Estimates, from a fitted model

compound | ML-estimated band gap [eV]
DySr$_{2}$SbO$_{6}$: 4.04
TbCo2O4: 1.55
BiLi$_{3}$P$_{2}$O$_{8}$: 4.24
Cs$_{0.97}$K$_{0.03}$Rb$_{0.84}$Cl$_{3}$: 3.34
Zn$_{2}$NBr$_{0.5}$I$_{0.5}$ [Pna2$_{1}$]: 2.95
In$_{0.96}$La$_{0.04}$Sb: 0.27
SrTi$_{0.1}$C$_{1.9}$N$_{2}$O$_{2}$: 3.70
Rh$_{2}$Ag$_{3}$SeF$_{7}$: 1.89
AlAgSn3Se8: 1.39
Nb$_{2}$Bi$_{0.4}$Ru$_{1.6}$PbO$_{9}$: 1.31
CsHf0.87W1.13O6 [Fd-3m]: 3.64
Al$_{0.94}$B$_{0.06}$N: 5.92
TeW5O16: 2.68
ScNaS$_{2}$O$_{6}$: 5.65
TlAgS2: 1.31
RbCe₂CuS₄: 1.81
Si16H8F2N2O2: 2.00
CsAsPbS$_{4}$: 2.04
NiK$_{2}$H$_{2}$O$_{3}$: 3.49
Cl$_{0.62}$Ho$_{0.38}$RhO$_{4}$: 2.05
Al0.34Ga1.52In0.119Zn0.021O3: 5.00
Pb$_{0.33}$Sn$_{0.67}$S$_{0.92}$: 1.01
Ca$_{2}$Al$_{0.35}$Nb$_{0.65}$O$_{4}$: 4.30
Cd$_{0.34}$S$_{0.7}$Ga$_{0.66}$P$_{0.3}$: 2.44
TlAsP$_{2}$S$_{6}$: 2.31
Ce0.04Al1.96CdO4: 4.76
Rh$_{3}$NaF$_{10}$: 2.57
Rb0.3Na0.7InI4: 2.90
Zn$_{3}$Tl$_{2}$Te$_{4}$ [C2/c]: 1.40
ZrNa$_{3}$F$_{7}$: 8.14
EuDyCuS3: 1.87
PrH3: 2.20